triclinic IrNiSe$_6$ (P$\bar{1}$, triclinic) was studied in ML-DFT-r2SCAN, where its shear elastic modulus equals 25 GPa.
Within ML-r2SCAN+rVV10, monoclinic Ga$_3$La$_6$Si$_6$Ge$_2$Te$_{16}$ (P2$_1$/m, monoclinic) is found to have a shear elastic modulus of 23 GPa.
Within ML-DFT-r2SCAN, orthorhombic CuRh$_2$La$_2$ (Cmcm, orthorhombic) is found to have a shear elastic modulus of 19 GPa.
La8Zn4Si16Pd9Rh3 (Cmce) was studied in ML-DFT-r2SCAN, where its shear elastic modulus equals 57 GPa.